A fitted model's guesses for real and hypothetical materials (not calculations).

ML-r²SCAN+rVV10 with HSE06 band edges run on P-31m CaSb2O6(10-11) on C2/c NdB3O6(10-1) (remark: 4f levels left out) finished: band offset VBM(CaSb2O6) − VBM(NdB3O6) = -0.74 eV
ML-r²SCAN+rVV10 with HSE06 band edges run on I41/a BaAu2O4(110) on F-43m TmNiSb(100) (remark: 4f levels left out) finished: band offset VBM(BaAu2O4) − VBM(TmNiSb) = -1.92 eV